Estimates, from a fitted model

# ML-estimated formation enthalpy [eV/at.]; ML-estimated volume per atom [Å³]
Al$_4$Pu: -0.35 19.04
CuTh: -0.19 22.6
cesium thorate (C2/m, no. 12): -2.83 22.6
Pt$_5$Th (P6/mmm, no. 191): -0.70 17.97
Fe$_3$Pu: -0.06 14.59
plutonium(III) phosphate: -3.23 12.17
ClErO$_2$SeTh: -3.30 19.09
SmPaC2O8: -2.79 12.73
protactinium tetraiodide: -1.15 40.0
O$_6$UV$_2$ (C2/m, no. 12): -2.99 12.07
F$_6$Fr$_2$Pt: -2.34 18.88
Cr$_4$Ni$_3$O$_{18}$U: -1.84 13.12
H2Hg3Li2O8U: -1.58 13.34
Np0.8P0.2O2: -3.44 13.58
US5Se (Pbcm, No. 57): -0.80 24.6
Ca$_2$Cd$_3$O$_{22}$U$_4$V$_2$: -2.81 14.14